Estimates, from a fitted model

Columns: ML-estimated band gap energy [electron-volts]; ML-estimated enthalpy of formation from the elements [eV/atom]; ML-estimated Debye temperature [kelvins]
Nb1.96Ta0.04O5: 3.4 -2.82 438
Li2Ca3Cu3P10O32: 3.5 -2.50 469
Bi1.7Sb0.3S3: 1.2 -0.31 189
KGaTe2 (No. 140): 1.6 -0.81 165
Mg0.92Ga0.01Sb0.08Te0.99: 2.5 -0.97 200
CoHg2O3: 1.9 -0.79 190
Sr2Tl2SnGeS7: 2.5 -1.09 202
Fe0.29Cu0.71O: 1.4 -1.07 362
Li0.61In0.4688Ga0.1562Si0.385S2: 3.7 -1.04 297
NbH6C2SeCl4.85F0.15: 2.3 -0.65 186
niobium oxide triiodide: 1.1 -1.13 139
potassium triiodide: 1.7 -0.84 97.0
As2Mg2Sr: 1.7 -1.08 346
Zn0.0195Cu0.6305Ga0.615Ge0.375O2 (No. 122): 2.6 -1.67 365
AlSnB14: 1.8 -0.05 900
Ba3Gd2Cu2S2O5: 2.9 -2.66 306